Estimated by a model fitted to DFT

Compound  Space group  System  Functional  Result
2H-WS2  P63/mmc  extra, interstitial F atom beside substitutional La on the W sublattice  ML-predicted HSE06  pair binding energy (La_W(-2) + F_i(-1) → La_W–F_i(-3)) -0.29 eV
bixbyite Y2O3  -  complex of Zr on the Y site and a Mn interstitial  estimated HSE06  binding energy of the pair in charge state +4 -0.52 eV
rutile TiO2  -  Ge_Ti-N_O complex  ML-predicted HSE06  fixed-charge binding energy (q = +5) 0.36 eV
zinc-blende InP  -  nearest-neighbour configuration of an empty P lattice site and a single As atom replacing In  surrogate HSE06  binding energy with the Fermi level at the conduction band's bottom 1.08 eV
θ-Al2O3  -  Hf_Al-C_i complex  ML-predicted HSE06  binding energy (attraction positive) for Hf_Al(+1) + C_i(+1) → Hf_Al–C_i(+2) -0.42 eV
diamond cubic Si  Fd-3m  substitutional Ge on the Si site as a nearest neighbour of the Cl_i defect  ML-estimated HSE06  binding energy (positive if they attract) (Fermi level at the valence band's top) -0.05 eV
diamond-cubic Ge  -  As on Ge's site next to interstitial Ni  surrogate HSE06  binding energy (positive if they attract) (between neutral defects) -0.01 eV
zinc-blende SiGe  F-43m  Bi_Si-Ge_i pair, an ordered alloy  surrogate HSE06  binding energy (positive if they attract) (Bi_Si(-1) + Ge_i(0) → Bi_Si–Ge_i(-1)) 0.45 eV
InGaZnO4  P2/m  first-neighbour pair formed by Be occupying one In site and a single Na atom replacing Zn, an ordered alloy  surrogate HSE06  binding energy (positive if they attract) (Be_In(-1) + Na_Zn(-1) → Be_In–Na_Zn(-2)) -0.07 eV
polar orthorhombic HfO2  -  W_Hf substitution next to interstitial Li  estimated HSE06  binding energy (positive if they attract) (W_Hf(-4) + Li_i(-1) → W_Hf–Li_i(-5)) 1.37 eV
monoclinic ZrO2  -  Sc on Zr's site next to interstitial C  ML-HSE06  binding energy (positive if they attract) (Sc_Zr(-1) + C_i(-2) → Sc_Zr–C_i(-3)) -0.24 eV
β-Ga2O3  C2/m  Na_Ga substitution beside Cl replacing an O atom  ML-HSE06  binding energy (positive if they attract) (Fermi level at the host's own trapped hole's level) 0.54 eV
rutile GeO2  P42/mnm  N_O-Cu_i pair  surrogate HSE06  neutral binding energy 2.61 eV
hexagonal La2O3  P-3m1  complex of an extra H atom between lattice sites and the Cr interstitial at nearest-neighbour separation  ML-HSE06  binding energy for Cr_i(+2) + H_i(+1) → Cr_i–H_i(+3) -0.02 eV
tetragonal SrTiO3  -  Sn substituting for Ti with one Mg atom in place of a host Sr atom as its nearest neighbour  estimated HSE06  binding energy (positive if they attract) (Fermi level at the conduction band's bottom) -0.08 eV
4H-SiC  P6₃mc, hexagonal  vanadium on the silicon site complexed with vanadium on the silicon site  ML-estimated DFT-HSE06  pairing energy ((vanadium_Si–vanadium_Si) (q = 0) from vanadium_Si (q = 0) + vanadium_Si (q = 0), energy cost of separating the pair) 0.48 eV
diamond  -  complex of substitutional fluorine on the carbon sublattice and tin at a carbon site  estimated HSE06  association energy for F_C(-1) + Sn_C(0) → F_C–Sn_C(-1) 4.83 eV
wurtzite AlN  -  nearest-neighbour configuration of Mg at a site normally held by Al and one Mn atom in place of a host Al atom  surrogate HSE06  binding energy of the pair in charge state -2 -0.56 eV
alpha-quartz silica  P3_221, trigonal  N atom occupying an O lattice site next to a vanadium interstitial  estimated hybrid DFT (HSE06)  binding energy (positive if they attract) (Fermi level at mid-gap) 2.88 eV
cubic GaAs  -  As_Ga-La_Ga pair  ML-estimated HSE06  fixed-charge binding energy for As_Ga(0) + La_Ga(0) → As_Ga–La_Ga(0) 0.27 eV
bixbyite In₂O₃  -  Hf dopant on an In site paired with an interstitial vanadium atom  ML-estimated DFT-HSE06  binding energy (positive if they attract) (Hf_In(+1) + vanadium_i(+2) → Hf_In–vanadium_i(+3)) -0.76 eV
α-BeO  -  F atom occupying an O site paired with Sr substituting for Be  estimated HSE06  binding energy with pair and constituents neutral 1.65 eV
Hf0.5Zr0.5O2 in hafnia's polar orthorhombic form, with Hf and Zr in alternate (001) planes  -  complex of arsenic substituting for oxygen and a Cu_i interstitial  ML-HSE06  binding energy of the +5 complex -0.46 eV
zinc-blende AlAs  -  nearest-neighbour configuration of the C interstitial and Cl occupying one As site  estimated HSE06  neutral complex dissociation energy 2.59 eV
3C-GaP  -  complex of substitutional W on the Ga sublattice and interstitial H  ML-HSE06  binding energy for all-neutral constituents 1.75 eV
cubic Sc2O3  Ia-3  interstitial F in the first coordination shell of Ta occupying one Sc site  ML-predicted HSE06  pair binding energy (Ta_Sc(+2) + F_i(0) → Ta_Sc–F_i(+2)) -0.03 eV
cuprite (Cu2O)  -  Hf-on-Cu substitution adjacent to Hf substituting for Cu  surrogate HSE06  binding energy (positive if they attract) (between neutral defects) 0.98 eV
orthorhombic Si2N2O  -  Se_N-Co_i pair  ML-HSE06  complex binding energy, Se_N(+1) + Co_i(+1) → Se_N–Co_i(+2) -0.84 eV
rutile SnO2  -  As on Sn's site next to C on O's site  surrogate HSE06  binding energy when E_F lies at the conduction band's bottom 1.78 eV
molybdenite (MoS2)  P63/mmc  nearest-neighbor pair of a F_i interstitial and substitutional Se on the S sublattice  estimated HSE06  Fermi-level-dependent binding energy at the conduction band's bottom -0.03 eV
CaF2  Fm-3m  C on the Ca site next to Nb replacing a Ca atom  estimated HSE06  binding energy (positive if they attract) (C_Ca(-2) + Nb_Ca(+1) → C_Ca–Nb_Ca(-1)) 2.54 eV
wurtzite GaN  P63mc  nearest-neighbour configuration of a single Te atom replacing N and the Ga monovacancy  ML-predicted HSE06  binding energy (positive if they attract) (Te_N(+1) + v_Ga(-2) → Te_N–v_Ga(-1)) 3.85 eV